Formula  Symmetry  System  Theory  Remark  Result
double-layer HfSe3  -  -  ML-r2SCAN+rVV10  this method failed a lab check  work of separation 0.34 J/m2
(10-10)-oriented B1 F2 Ga1 O3 Sr1 surface  P-62c, no. 190  from the bulk band edges  ML-HSE06  -  ionization potential 8.3 eV
HfFe2Ni2GeO9  R3m  -  ML-r2SCAN+U  -  compression modulus 194 GPa
Cu2MnAs  Fm-3m  -  ML-PBEsol  -  compression modulus 132 GPa
Bi2 S2 Se1  Pnma, no. 62  -  ML-r2SCAN+D4  -  estimated Eg 1.4 eV
(101)-oriented Ga3 Sc2 Sn3 surface  Pmmm, no. 47  -  ML-r2SCAN  -  WF 4.1 eV
ZnAl2Si6O16·5H2O  P21  -  ML-r2SCAN  -  hole effective mass mp* 11 mₑ
(0001)-oriented Ga2 W1 surface  P6_222, no. 180  -  ML-RPBE  -  RPBE-calculated oxygen adsorption energy ΔE_O* -0.6 eV
Ru (10-10)/ML GeSe  -  -  ML-r2SCAN+rVV10  -  unrelaxed W_sep 3.9 J/m2
amorphous C35Nb65 at 2.861 g/cm³  -  -  ML-r2SCAN+rVV10  a learned potential made the glass  formation energy relative to the pure elements 0.0 eV atom⁻¹
CaLaAl3O7  P21  -  ML-r2SCAN  -  ε∞ (r2SCAN) 3.1
ordered Al0.6Ga0.4Sb0.5As0.5  R3, no. 146  interstitial arsenic diffusion, path: the easiest  ML-r2SCAN+rVV10 on a learned potential's paths  -  Em 0.7 eV
a-ZrO2 covered by crystalline Zr3WC4, interfacial oxygen 4.5 nm⁻²  -  -  ML-r2SCAN  a learned potential made the glass; this method failed a lab check  gate electrode EWF 3.6 eV
F18 Fe2 Ga3 Sc1  P-31m, no. 162  -  ML-r2SCAN+U  -  estimated Eg 4.1 eV
Cl6 Pt1 Sn1  P42_12, no. 90  -  ML-HSE06  -  estimated Eg 2.9 eV
In0.625Al0.125Ga0.25P/GaP0.6875As0.3125 interface on GaAs(001)  -  -  ML-HSE06 + SOC  this method failed a lab check  conduction band discontinuity ΔEc (positive if higher in the second layer) 0.0 eV
glassy B25.1Si10.5Ti1.9O62.5  -  -  ML-r2SCAN with HSE06's shift  a learned potential made the glass; this method failed a lab check  estimated Tauc-plot optical bandgap 5.5 eV
YIn3O6  P6/mmm  (10-12) surface  ML-r2SCAN  -  ionization potential 5.9 eV
Cd0.3125Zn0.6875Se/Ga0.8125Al0.1875Sb interface on InP(110)  -  -  ML-HSE06 + SOC  this method failed a lab check  valence band discontinuity ΔEv (positive if higher in the first layer) -1.7 eV
sodium metaaluminate  P2_1/c, no. 14  -  ML-PBEsol  -  compression modulus 69 GPa
Au1 Mo2 N1 Ta1  P4/mmm, no. 123  -  ML-r2SCAN  -  E_f -0.3 eV atom⁻¹
KCeAuS3  Cmcm  K vacancy, in the growth that favours it most  ML-r2SCAN with HSE06 band edges  further charges may be stable  formation energy with the Fermi level at midgap 0.6 eV
glassy Ta24.3Nb4.3O71.4  -  -  ML-r2SCAN  a learned potential made the glass  total dielectric constant (electronic + ionic) 20
Be2 Ga2 O5  R3m, no. 160  -  ML-r2SCAN  without LO-TO splitting  highest Γ-point phonon frequency 940 cm-1